Calculated results with some random noise added

Crystal, Symmetry, System, Functional, Remark, Result
wurtzite AlN, #186, Ca dopant on an Al site next to a vacancy on the N sublattice, approximate HSE06, -, ε(-1/-2) − E_v 5.39 eV
ferroelectric orthorhombic HfO2, -, N dopant on an O site next to a vacancy on the O sublattice, approximate HSE06, a level of N_O–v_O may be missing, ε(-1/-3) − E_v 5.6 eV
wurtzite GaN, P63mc, Si on Ga's site next to a vacancy of N, approximate HSE06, -, ε(+2/+1) − E_v 2.22 eV